Estimates for ideal, clean interfaces

Within ML-predicted r²SCAN+rVV10, a SrPd<sub>2</sub>(111)/PdSb<sub>2</sub>(100) stack is found to have an interface separation energy of 1.93 J m⁻². Within ML-predicted r²SCAN+rVV10, a TbMg(100)/Mg(0001) stack is found to have an interface separation energy of 1.64 J m⁻². Within ML-predicted r²SCAN+rVV10, a trigonal SiO<sub>2</sub>(10-10)/CuBS<sub>2</sub>(101) stack is found to have an interface separation energy of 1.86 J m⁻². Within ML-predicted r²SCAN+rVV10, a Sc<sub>3</sub>InN(110)/Nb(100) stack is found to have an interface separation energy of 2.39 J m⁻². a NbP(001)/TaSi<sub>2</sub>(0001) stack was studied in ML-predicted r²SCAN+rVV10, where its interface separation energy equals 4.8 J m⁻². Within ML-predicted r²SCAN+rVV10, a PrB<sub>6</sub>(111)/TaS<sub>2</sub>(0001) stack is found to have an interface separation energy of 0.99 J m⁻². a MgB<sub>9</sub>N(0001)/WSe<sub>2</sub>(0001) stack was studied in ML-predicted r²SCAN+rVV10, where its interface separation energy equals 0.44 J m⁻². a Re(10-11)/CoSn(10-10) stack was studied in ML-predicted r²SCAN+rVV10, where its interface separation energy equals 4.39 J m⁻². I41md NbAs(001) on I4/mmm La2BiO2(103) was studied in ML-predicted r²SCAN+rVV10, where its interface separation energy equals 2.54 J m⁻². Within ML-predicted r²SCAN+rVV10, a CuAl<sub>2</sub>(110)/Ca<sub>2</sub>PI(0001) stack (remark: this method failed a lab check: work of separation) is found to have an interface separation energy of 0.28 J m⁻². Within ML-predicted r²SCAN+rVV10, I4/m Nb5Te4(100) on R-3m GaGeTe(0001) (remark: this method failed a lab check: work of separation) is found to have an interface separation energy of 0.2 J m⁻². Within ML-predicted r²SCAN+rVV10, an YPd<sub>3</sub>(111)/Sr<sub>3</sub>V<sub>2</sub>O<sub>8</sub>(0001) stack (remark: this method failed a lab check: work of separation) is found to have an interface separation energy of 1.61 J m⁻².